Within ML-r2SCAN meta-GGA, amorphous Si64Mo36 oxynitride with 35% N (remark: a learned potential made the glass) is found to have an estimated energy gap including band tails of 2.02 eV.
amorphous Al64Si16Mg15Ti5 oxide was studied in ML-HSE06 hybrid DFT (remark: a learned potential made the glass), where its estimated energy gap including band tails equals 4.68 eV.